monoclinic BiY₂Fe(BO₃)₄ (C2), Fe_Y + Y_Fe antisite pair, charge: 0; ML-r2SCAN; formation energy of a pair of neighbouring anti-site defects: 1.99 eV
Zn3NiPt6O16 (P-1), Pt and Zn on each other's sites, charge: 0; ML-r2SCAN+U; formation energy of a pair of neighbouring anti-site defects: 1.75 eV
N7NdSi4Sr (#186), neodymium–silicon anti-site defect pair, charge: 0; ML-r2SCAN; formation energy of a pair of neighbouring anti-site defects: 5.37 eV
orthorhombic lithium niobium germanide Li₃NbGe₄ (Pnma), Ge_Li + Li_Ge antisite pair, charge: 0; ML-r2SCAN; formation energy of a pair of neighbouring anti-site defects: 1.53 eV
orthorhombic magnesium lanthanum zirconium nitride MgLaZr₂N₄ (Imma), Mg_Zr + Zr_Mg antisite pair, charge: 0; ML-r2SCAN; formation energy of a pair of neighbouring anti-site defects: -0.33 eV
tetragonal Ag-Sn compound AgSn (I-4m2), Ag_Sn + Sn_Ag antisite pair, charge: 0; ML-r2SCAN; formation energy of a pair of neighbouring anti-site defects: 0.50 eV
WGe2 (P6222), Ge and W on each other's sites, charge: 0; ML-r2SCAN; formation energy of a pair of neighbouring anti-site defects: 3.00 eV
ZrSn4O10 (P-1), Sn and Zr on each other's sites, charge: 0; ML-r2SCAN; formation energy of a pair of neighbouring anti-site defects: -0.10 eV